Estimates, from a fitted model

For each compound: ML-estimated electrical resistivity [μΩ cm]; ML-estimated room-temperature thermal conductivity [W/mK]; ML-estimated formation enthalpy [eV/atom]; ML-estimated Debye temperature [kelvin]
Rb$_{0.874}$Tl$_{0.076}$Ni$_{1.86}$Se$_2$: 172 3.16 -0.61 180
PrCo2Mn2N: 170 5.4 -0.51 340
Zr$_{5.95}$Cr$_{0.68}$Bi$_{0.17}$Te$_{2.2}$: 152 3.72 -0.65 280
Ca$_3$Rh$_{3.8}$Al$_{0.2}$Ge$_4$: 135 5.1 -0.79 290
Ti$_{0.85}$Zr$_{0.15}$N$_{0.93}$ (No. 225): 22.6 46.5 -1.80 790
CsFSr$_3$ (No. 221): 85 3.40 -1.23 140
GaOs: 23.0 40.4 -0.13 340
Rh3Sb2Se2: 138 4.29 -0.49 250
Na2Ni12As7 (P-6): 91 8.3 -0.37 320
YRhGe: 80 12.2 -1.01 340
Eu2Fe: 157 2.02 0.03 140
Nb$_3$P: 110 5.8 -0.69 380
Ta2MnC: 48.2 22.8 -0.43 380
ErHgSi: 103 6.8 -0.56 250
LaAl2Co2: 59 16.6 -0.44 360
HoNi1.5Ir0.5B2C: 62 17.9 -0.55 400
CaNi$_2$Sb$_2$: 26.4 30.3 -0.57 250
Cr$_{0.9}$Fe$_{0.1}$B$_4$ (No. 58): 52 23.4 -0.29 1100
Ca$_2$Ni$_2$Pb: 29.4 26.5 -0.35 240
CeOGa3: 52 16.0 -1.29 280
GaMn$_5$: 149 9.0 -0.13 410
B$_2$LuNNi$_2$ (No. 139): 43.7 22.3 -0.76 390
Pd$_2$SZr$_4$: 314 2.22 -0.93 210
Ag(NiSe)2 (I4/mmm): 91 9.1 -0.25 220